Machine-learning estimates, not calculations

Task: estimate the ML-predicted HSE result for a pair made of a substitutional O atom and a Ni interstitial (O_Si–Ni_i) in Si (silicon).
Answer: binding energy (positive if they attract) (O_Si(0) + Ni_i(0) → O_Si–Ni_i(0)) 0.88 eV

Q: What does estimated HSE give for a pair made of substitutional Ba on the Zr site and substitutional Ta on the Zr site (Ba_Zr–Ta_Zr) in m-zirconium dioxide?
A: The binding energy (positive if they attract) (Ba_Zr(-2) + Ta_Zr(+1) → Ba_Zr–Ta_Zr(-1)) is 0.54 eV.

Task: estimate the surrogate r²SCAN result for diffusion of Si-site C via Si vacancies in NiSi2 (nickel disilicide) (space group Fm-3m, #225) (fluorite-type).
Answer: migration barrier 1.6 eV

Q: What does ML-predicted HSE give for a pair made of substitutional P on the O site and substitutional S on the O site (P_O–S_O) in alpha-aluminum oxide (space group R-3c, #167)?
A: The binding energy (positive if they attract) (P_O(0) + S_O(0) → P_O–S_O(0)) is 0.6 eV.

Task: estimate the estimated HSE result for interstitial F (F_i) diffusion in SiC (silicon carbide) (space group F-43m, #216) (3C, +1 charge state).
Answer: migration barrier 2.76 eV

Task: estimate the ML-HSE result for F on O's site next to Si on O's site in wurtzite ZnO (space group P63mc).
Answer: binding energy (positive if they attract) (F_O(+1) + Si_O(+4) → F_O–Si_O(+5)) -1.29 eV

Task: estimate the ML-predicted HSE result for a pair made of substitutional Zn on the Ce site and a Ce-site vacancy (Zn_Ce–V_Ce) in cubic cerium dioxide.
Answer: binding energy (positive if they attract) (between neutral defects) 1.23 eV

Task: estimate the estimated HSE result for a pair made of substitutional Ge on the B site and a N-on-B antisite (Ge_B–N_B) in h-boron nitride (space group P63/mmc, #194) (remark: shallow levels aren't counted).
Answer: transition level above valence band (0/-1) 3.49 eV

Q: What does surrogate HSE give for interstitial Zr (Zr_i) diffusion in ordered Si0.5Ge0.5 (space group F-43m, #216) (ordered zinc-blende, +4 charge state)?
A: The migration barrier is 1.88 eV.

Q: What does ML-predicted HSE give for a pair made of substitutional As on the N site and substitutional Zr on the Al site (As_N–Zr_Al) in AlN (aluminum nitride)?
A: The binding energy (positive if they attract) (As_N(+3) + Zr_Al(+1) → As_N–Zr_Al(+4)) is -0.91 eV.

Q: What does ML-estimated HSE give for a pair made of the vacancy and a Ni interstitial (V_Ge–Ni_i) in Ge (germanium) (remark: shallow levels aren't counted)?
A: The transition level above valence band (-1/-2) is 0.36 eV.

Task: estimate the ML-predicted HSE result for a pair made of substitutional P on the Al site and substitutional Zn on the La site (P_Al–Zn_La) in rhombohedral perovskite LAO (remark: shallow levels aren't counted).
Answer: transition level above valence band (-1/-3) 5.04 eV

Q: What does ML-HSE give for a pair made of substitutional Al on the Ge site and substitutional Zn on the Ge site (Al_Ge–Zn_Ge) in rutile germania (remark: shallow levels aren't counted)?
A: The transition level above valence band (-1/-2) is 1.33 eV.

Task: estimate the surrogate HSE result for a pair made of a Ni interstitial and an O self-interstitial (Ni_i–O_i) in β-gallium(III) oxide (space group C2/m, #12).
Answer: binding energy (positive if they attract) (Ni_i(+2) + O_i(0) → Ni_i–O_i(+2)) 0.3 eV

Task: estimate the ML-predicted HSE result for a pair made of substitutional Ta on the Hf site and substitutional Ta on the Hf site (Ta_Hf–Ta_Hf) in ordered Hf0.5Zr0.5O2 (space group Pc, #7) (ordered alloy phase).
Answer: binding energy (positive if they attract) (Ta_Hf(-3) + Ta_Hf(-3) → Ta_Hf–Ta_Hf(-6)) -0.67 eV

Task: estimate the surrogate HSE result for a pair made of substitutional S on the O site and substitutional Zn on the Si site (S_O–Zn_Si) in α-quartz silica (space group P3221, #154) (remark: shallow levels aren't counted).
Answer: transition level above valence band (+1/0) 2.26 eV

Task: estimate the ML-predicted HSE result for interstitial Au (Au_i) diffusion in GaN (gallium nitride) (-1 charge state).
Answer: migration barrier 0.84 eV

Q: What does surrogate HSE give for a pair made of substitutional Ta on the Hf site and a Cr interstitial (Ta_Hf–Cr_i) in HfO2 (hafnia) (space group Pca21, #29)?
A: The binding energy (positive if they attract) (Ta_Hf(+1) + Cr_i(+2) → Ta_Hf–Cr_i(+3)) is -0.04 eV.

Q: What does surrogate r²SCAN give for interstitial Mn (Mn_i) diffusion in TiO2 (titanium dioxide) (space group I41/amd, #141) (anatase, +2 charge state)?
A: The migration barrier is 0.76 eV.

Q: What does surrogate HSE give for Be on Hf's site next to Fe on Hf's site in HfSiO4 (space group I41/amd) (remark: shallow levels aren't counted)?
A: The transition level above valence band (+1/0) is 0.67 eV.

Task: estimate the ML-HSE result for Be on Ga's site next to interstitial C in zinc-blende GaAs (space group F-43m) (remark: shallow levels aren't counted).
Answer: transition level below conduction band (0/-1) 0.69 eV

Task: estimate the ML-estimated r²SCAN result for vanadium migration by the interstitial mechanism in La2O3 (space group P-3m1) (hexagonal, charge +3).
Answer: migration barrier 1.55 eV

Q: What does ML-estimated HSE give for Be migration by the interstitial mechanism in GaP (space group F-43m) (zinc-blende, charge +2)?
A: The migration barrier is 0.81 eV.

Q: What does ML-HSE give for interstitial Bi (Bi_i) diffusion in InGaZnO4 (IGZO) (space group P2/m, #10) (ordered crystalline, +5 charge state)?
A: The migration barrier is 2.01 eV.

Q: What does ML-estimated HSE give for a pair made of substitutional Ca on the Si site and an O-site vacancy (Ca_Si–V_O) in Si2N2O (disilicon dinitride oxide) (space group Cmc21, #36)?
A: The binding energy (positive if they attract) (Ca_Si(-2) + v_O(0) → Ca_Si–v_O(-2)) is 1.27 eV.

Q: What does ML-predicted HSE give for C on O's site next to W on Zr's site in ZrSiO4 (space group I41/amd) (remark: shallow levels aren't counted)?
A: The transition level above valence band (-1/-2) is 5.04 eV.

Task: estimate the ML-HSE result for a pair made of a substitutional vanadium atom and the vacancy in C (carbon) (space group Fd-3m, #227).
Answer: binding energy (positive if they attract) (between neutral defects) 8.37 eV

Q: What does surrogate HSE give for Nb on Si's site next to interstitial H in beta-Si3N4 (space group P63/m)?
A: The binding energy (positive if they attract) (Nb_Si(+1) + H_i(+1) → Nb_Si–H_i(+2)) is -0.48 eV.